ML-DFT-r2SCAN gives Ba₈SiGe₇P₈Ir₁₆ in I4mm a plasma frequency of 2.56 eV. ML-DFT-PBEsol gives Co₄Ni in I4/m a phonon-limited resistivity at 300 K of 2.43 μΩ cm. an ML model of a dielectric-dependent hybrid+SOC predicts that a CaSnO₃/SrSn₀.₅Zr₀.₅O₃ heterostructure on a (001) PrScO₃ substrate (remark: this method failed a lab check) has an electron barrier from the first layer into the second of 2.21 eV. ML-r2SCAN+rVV10 with HSE06 band edges gives a B2 TiTc (110)/orthorhombic BaTiO₃ (010) Schottky contact (remark: this method failed a lab check) an electron barrier of 0.14 eV.